## amorphous Se₄₀Ge₂₃As₂₀Te₁₇
ML-r²SCAN+D3 results
remark: a learned potential made the glass
formation energy: -0.04 eV/atom

## Y₁₂Al₂Ga₂PtRh [P6̄2m]
ML-r²SCAN results
plasma frequency: 1.82 eV

## HfTi₂O₅ [Cc]
ML-r²SCAN+U results
bulk modulus: 190 GPa

## Al₃W deposited on a-HfO₂
ML-r²SCAN results
remark: a learned potential made the glass; this method failed a lab check
effective work function: 3.53 eV